Estimates, from a fitted model

Columns: ML-estimated thermal conductivity [W/(m K)]; ML-estimated melting point [kelvin]; ML-estimated Debye θ [kelvins]; ML-estimated shear modulus [GPa]
Rb2NiSi2O6 [C2221] | 1.89 1457 367 27
Y3Pt3Se4 | 7.2 1693 211 31
NaRbSe | 1.27 1083 203 11
NaAgTe | 0.61 1060 172 13
NaTlBr2 | 0.474 701 140 8
Cu0.4Pt0.6Br | 1.20 718 147 13
VFe2Co | 36.6 1557 451 80
K0.9Cs0.1F | 2.76 1070 301 15
Ru5PGa2 | 8.5 1645 338 90
TlBSe2 [R-3m] | 0.94 904 152 13
Lu3Ga5S12 | 2.13 1392 286 29
AsH6BrO4 | 1.10 434 254 9
Zn0.89Cd0.11S | 6.2 1723 323 30
NdCrPd4 | 15.9 1572 258 48
CaOs5As3 | 6.9 1881 298 90
SiNiRu | 7.1 1620 397 90
Ba3BAsO7 | 1.76 1709 294 28
ZrGeSn | 22.6 1584 350 66
RbDyTe2 | 1.54 1580 175 18
Sb2Se2.68S0.32 | 0.81 823 178 14
CeCo4Si12 | 10.0 1593 586 90
Ti2ZnNiO6 | 2.98 1726 559 78
Li3Al2Ag2 | 73 848 320 27
Mg2Ge0.5Si0.5 | 4.09 1338 521 47